# Output of a DFT surrogate for known or invented materials

[ML-HSE06] CoMnSe₃ in Imm2, orthorhombic: predicted band-gap energy = 0.00 eV
[ML-HSE06] zirconium tetraiodide in P2₁/c, monoclinic: predicted band-gap energy = 2.81 eV
[ML-HSE06] Ba₂ReH₇ in Fmm2, orthorhombic: predicted band-gap energy = 2.38 eV
[ML-HSE06] MgNiMn₃O₈ in R-3m, rhombohedral: predicted band-gap energy = 3.19 eV